Approximate values from a learned model for real and hypothetical materials (not calculations).

Crystal  Space group  Case  Theory  Remark  Ionization potential [eV]
Ca3Al2TiGe3O13F2  P-1  (10-4) surface  ML-r²SCAN  -  6.7
Sr2Mn(AsO4)2  P21/c  (112) surface  ML-r²SCAN+U  -  5.6
Li3SbO4  I-42m  (100) surface  ML-r²SCAN  -  6.5
rhombohedral Ca1 H1 K1 S1(02-21) surface  R3m  -  ML-r²SCAN+rVV10  -  4.3
cubic Al3 K1 Li2 Se6(100) surface  Fd-3m  -  ML-r²SCAN+rVV10  -  5.2
tetragonal Na4 S4 Ti1(001) surface  I-42m  -  ML-r²SCAN  -  5.3
monoclinic O6 Sr5 Zn1(20-1) surface  C2/m  -  ML-r²SCAN  -  3.9
monoclinic Cr1 Ge1 Nd1 O6 Sr1(10-1) surface  C2/c  -  ML-r²SCAN  4f levels left out  4.9
Mg3SnP2Se2  P3m1  (0001) surface  ML-r²SCAN  -  5.2
orthorhombic O5 S1 Ti1(103) surface  Pnma  -  ML-r²SCAN+rVV10  -  8.5
hexagonal Ge1 K1 N1(11-20) surface  P63mc  -  ML-r²SCAN+rVV10  -  2.3
trigonal Li1 Sc1 Te4 Zn2(0001) surface  P-3m1  -  ML-r²SCAN+rVV10  -  3.7
orthorhombic N6 Sr7 Ti1(010) surface  Pbcn  -  ML-r²SCAN  -  1.9
monoclinic As3 Si2 Sn1(20-1) surface  C2/m  -  ML-r²SCAN+rVV10  -  5.2
Y3SiAg5Te3S6  Pmn21  (010) surface  ML-r²SCAN+rVV10  -  5.4
orthorhombic Ba1 S3 Zr1(110) surface  Cmcm  -  ML-r²SCAN  -  5.7